Machine-learning estimates, not calculations

When one Hf atom in place of a host Al atom immediately neighbouring In occupying one Al site in 2H-AlN is calculated with ML-HSE06 (remark: shallow levels aren't counted), the transition level above valence band (0/-1) is 5.14 eV.